Estimated by a model fitted to DFT

compound; theory; remark; W_sep [J/m²]
Fm-3m Au(110) on R-3 BaSnF6(11-20); ML-r2SCAN+rVV10; this method failed a lab check: work of separation; 0.42
Sb(0001) on Li3PO4(010) (lithiophosphate structure); ML-r2SCAN+rVV10; this method failed a lab check: a work of adhesion's change between two substrates; 0.26
film of monoclinic CuAl(112̄) on cubic LaP(100); ML-r2SCAN+rVV10; this method failed a lab check: work of separation; 1.47
film of orthorhombic Ir₂Si(010) on orthorhombic Sr₂SnS₄(100); ML-r2SCAN+rVV10; this method failed a lab check: work of separation; 0.86
film of hexagonal Nb₂GaC(0001) on cubic Co₂FeAl(110); ML-r2SCAN+rVV10; -; 4.93
Fe(110) on top of orthorhombic perovskite-type LaScO₃(010); ML-r2SCAN+rVV10; this method failed a lab check: a work of adhesion's change between two substrates; 1.68
Cu(111) on top of Si-terminated caesium chloride-type RuSi(111); ML-r2SCAN+rVV10; this method has passed no lab check, and failed one on pairs that react; 3.16
film of trigonal Hf₂N₂S(011̄1) on rhombohedral ZnSnF₆(011̄2); ML-r2SCAN+rVV10; -; 0.71
film of cubic LaSn₃(111) on hexagonal Mg(0001); ML-r2SCAN+rVV10; -; 1.32
film of rhombohedral PdCoO₂(011̄2) on cubic Rh(110); ML-r2SCAN+rVV10; -; 2.68
film of tetragonal NbIr(100) on cubic SrTe(100); ML-r2SCAN+rVV10; this method failed a lab check: work of separation; 1.68
film of hexagonal LiPd(101̄1) on orthorhombic ZrTe₅(010); ML-r2SCAN+rVV10; -; 1.42
C2/m Pt3Si(110) on R-3m PtCoO2(0001); ML-r2SCAN+rVV10; -; 5.1
Pnma MoGe2(101) on R-3m NaN3(01-12); ML-r2SCAN+rVV10; this method failed a lab check: work of separation; 0.79
film of orthorhombic PtSi(101) on orthorhombic ScGe(010); ML-r2SCAN+rVV10; -; 2.95
Pm-3m TiIr3(110) on P6/mmm ZrB2(10-11); ML-r2SCAN+rVV10; -; 4.78
film of tetragonal AlGaAs₂(001) [zincblende (100)] on cubic BaO(100); ML-r2SCAN+rVV10; -; 1.21
film of cubic KZnF₃(100) on cubic Cu₃TaSe₄(100); ML-r2SCAN+rVV10; -; 0.63
Ta(110) on TaC(001) (rock salt structure); ML-r2SCAN+rVV10; this method has passed no lab check, and failed one on pairs that react; 3.95
film of tetragonal Mo₂N(001) on tetragonal NbRu(101); ML-r2SCAN+rVV10; -; 4.47
P63/mcm Hf5Ge3(10-10) on C2/m Nb2Se(100); ML-r2SCAN+rVV10; -; 2.94
Cmcm SrSn(010) on Pm-3m LuMg(111); ML-r2SCAN+rVV10; -; 1.23
film of cubic Pb(100) on trigonal Ge₂As₂Te₅(0001); ML-r2SCAN+rVV10; this method failed a lab check: work of separation; 0.51
film of tetragonal Nb₅Te₄(100) on cubic Co₂MnSn(110); ML-r2SCAN+rVV10; -; 1.15
film of cubic YZn(110) on InSe(0001) [P6₃/mmc]; ML-r2SCAN+rVV10; this method failed a lab check: work of separation; 1.46
film of cubic Ti₃InN(100) on hexagonal TiSe(101̄0); ML-r2SCAN+rVV10; -; 2.09
film of hexagonal Zn(0001) on trigonal SrMg₂As₂(0001); ML-r2SCAN+rVV10; this method failed a lab check: work of separation; 1.12
film of orthorhombic ScSi(010) on tetragonal SnO(001); ML-r2SCAN+rVV10; this method failed a lab check: work of separation; 0.99
Cmcm Pd3Te2(110) on Pmmn Cu3Al(001); ML-r2SCAN+rVV10; -; 2.36
film of hexagonal Co(101̄0) on TiSi₂(010) [Fddd]; ML-r2SCAN+rVV10; -; 4.19
film of cubic Mo(110) on cubic SiGe(110); ML-r2SCAN+rVV10; this method failed a lab check: work of separation; 3.7
film of cubic Na₂S(110) on cubic Na₂Te(111); ML-r2SCAN+rVV10; -; 0.47